Machine-learning estimates for real and hypothetical materials (not first-principles results)

- Sb (0001)/WO3 (−101) interface: ML-r2SCAN+rVV10 with HSE06 band edges electron barrier 0.15 eV